# Learned estimates of DFT results for known or invented materials (not calculations)

crystal	functional	mass density [g/cc]
amorphous Si62Cu19La15Y4 oxide	an ML model of a learned potential	3.26
a-Si24.8Y9.5La5.1O38.8N21.8	an ML model of a learned potential	3.96
amorphous Ge42Sb5Te22S31	an ML model of a learned potential	4.42
amorphous Al74Sr15Si11 oxide	an ML model of a learned potential	3.09
amorphous Al54Si46 oxynitride with 12% N	an ML model of a learned potential	2.66
amorphous Si51Sr25Al24 oxide	an ML model of a learned potential	2.98
a-Al20.1Y9.8Si5.3Ta2.7O62.1	an ML model of a learned potential	3.96
glassy SiSrON (25.5 at.% Si, 15.7 at.% Sr, 42.9 at.% O and 15.9 at.% N)	an ML model of a learned potential	3.43
a-Si15.1Ta12.2Ti4.7La4O40.4N23.7	an ML model of a learned potential	5.29
amorphous germanium-silicon-arsenic-sulfur (13 at.% Ge, 18 at.% Si, 25 at.% As and 44 at.% S)	an ML model of a learned potential	2.76
amorphous gallium-germanium-arsenic-sulfur (14 at.% Ga, 47 at.% Ge, 6 at.% As and 33 at.% S)	an ML model of a learned potential	4.14
amorphous Si52Sc38Al10 oxynitride with 29% N	an ML model of a learned potential	3.09
amorphous gallium-arsenic-tellurium-selenium (11 at.% Ga, 42 at.% As, 22 at.% Te and 25 at.% Se)	an ML model of a learned potential	4.85
amorphous Se62Ti25La13 oxide	an ML model of a learned potential	4.13
amorphous arsenic-tellurium-selenium-sulfur (6 at.% As, 86 at.% Te, 3 at.% Se and 5 at.% S)	an ML model of a learned potential	5.66
a-Si19.5Al11.4Y5.9O59.4N3.8	an ML model of a learned potential	2.95